Estimates for ideal, clean interfaces

estimated r2SCAN+rVV10 gives a hcp Er(0001)/C15 LuIr2(110) stack a work of separation per unit area of 4.44 J m⁻².
estimated r2SCAN+rVV10 gives a tetragonal HfO2(001)/scheelite-type HfGeO4(001) stack a work of separation per unit area of 2.27 J m⁻².
estimated r2SCAN+rVV10 gives an orthorhombic Bi2TeO5(100)/cubic Ge(100) stack a work of separation per unit area of 0.72 J m⁻².
estimated r2SCAN+rVV10 predicts that a NaTl-type LiGa(110)/tetragonal LaOF(001) stack (remark: this method failed a lab check: work of separation) has a work of separation per unit area of 0.93 J m⁻².